Within ML-r2SCAN, Mn4AlGa7Ge4N4 (P4mm) is found to have a G-modulus of 64 GPa. Ca$_{3}$Y$_{2}$Sb$_{4}$ (P2, no. 3) was studied in ML-r2SCAN+rVV10, where its G-modulus equals 31 GPa. Within ML-r2SCAN, Ba$_{4}$Mn$_{6}$Sn$_{5}$Bi$_{5}$ (P$\bar{6}$2m, no. 189) is found to have a G-modulus of 22 GPa. K$_{4}$Mo$_{4}$Au$_{12}$Ge$_{7}$ (P$\bar{4}$3n, no. 218) was studied in ML-r2SCAN, where its G-modulus equals 26 GPa.